crystal, symmetry, method, transverse sound velocity [km s⁻¹]
Fe3Ni3Zn, No. 63, ML-r²SCAN, 2.7
Hf2Ni9Al, No. 42, ML-r²SCAN, 2.9
Am(PO4)F, No. 14, ML-r²SCAN, 2.6
Ti2ZrRu3, P4/mmm, ML-r²SCAN, 3.4
Na4FeAuO5, No. 148, ML-r2SCAN+U, 2.7
MgGaAlSSe3, No. 1, ML-r2SCAN+rVV10, 2.4
CeYP2AuS9, No. 8, ML-r2SCAN+rVV10, 1.8
Ba3TiTa2Y9, P-3m1, ML-r2SCAN+U, 2.0
Zr4SnSiC2, P-6m2, ML-r²SCAN, 3.8
Mg6Co16Si7, No. 225, ML-r²SCAN, 3.9
Sr2Po3Zn4Al, No. 115, ML-r²SCAN, 1.5
Ba2MgPt, No. 160, ML-r2SCAN+rVV10, 1.00
LaCu2Si2, No. 139, ML-r²SCAN, 3.4
CaSr2Sb2, No. 164, ML-r2SCAN+rVV10, 1.8
GeTeS, F-43m, ML-r²SCAN, 1.6
Zr2NbZn2In2Cu, Pm, ML-r²SCAN, 2.6